Task: estimate the ML-r2SCAN with hybrid band edges result for amorphous Y0.7La0.3O1.09N0.27 on InGaAs2 (remark: a learned potential made the glass; this method failed a lab check).
Answer: conduction band offset (insulator minus the semiconductor) 2.05 eV

Q: What does ML-r2SCAN with hybrid band edges give for the a-HfSrO$_{3}$/SiGe$_{3}$ heterojunction (remark: a learned potential made the glass; this method failed a lab check)?
A: The conduction band offset (insulator minus the semiconductor) is 2.28 eV.

Q: What does ML-r2SCAN with hybrid band edges give for amorphous La0.9Zr0.1O1.45 on GaN (remark: a learned potential made the glass; this method failed a lab check)?
A: The conduction band offset (insulator minus the semiconductor) is 1.69 eV.

Task: estimate the ML-r2SCAN with hybrid band edges, after melting in r2SCAN result for the a-Tm$_{0.7}$Ba$_{0.3}$O$_{1.35}$/Ge heterojunction (remark: this method failed a lab check; 4f levels left out).
Answer: conduction band offset (insulator minus the semiconductor) 2.50 eV